Machine-learning estimates, not calculations

We ran surrogate HSE06 on Al on Sn's site next to Mo on Sn's site in rutile SnO2 (space group P42/mnm) and found that its binding energy (positive if they attract) (Al_Sn(-1) + Mo_Sn(+1) → Al_Sn–Mo_Sn(0)) is 0.57 eV.
When an Al atom occupying a Si lattice site next to a Be atom occupying a Si lattice site in α-quartz SiO2 is calculated with surrogate HSE06, the binding energy (positive if they attract) (Al_Si(-1) + Be_Si(-2) → Al_Si–Be_Si(-3)) is -2.1 eV.
When Cr_i migration in monoclinic ZrO2 (2+ charge state) is calculated with ML-predicted HSE06, the migration barrier is 2.71 eV.
When Cl on O's site next to Lu on Al's site in α-Al2O3 (space group R-3c) is calculated with ML-HSE06, the binding energy (positive if they attract) (between neutral defects) is 0.53 eV.
When a C atom occupying a P lattice site next to a Ga atom occupying a P lattice site in cubic InP (space group F-43m) is calculated with estimated HSE06, the binding energy (positive if they attract) (Fermi level at the valence band's top) is 1.45 eV.
When In on Zn's site next to Mn on Zn's site in wurtzite ZnO (space group P63mc) is calculated with ML-HSE06, the binding energy (positive if they attract) (In_Zn(+1) + Mn_Zn(0) → In_Zn–Mn_Zn(+1)) is 0.1 eV.
We ran surrogate HSE06 on a Li atom occupying a Mg lattice site next to an interstitial F atom in cubic MgO (space group Fm-3m) (remark: shallow levels aren't counted) and found that its transition level above valence band (0/-1) is 1.47 eV.
We ran ML-predicted r2SCAN on Si_i migration in rhombohedral YOF (4+ charge state) and found that its migration barrier is 2.2 eV.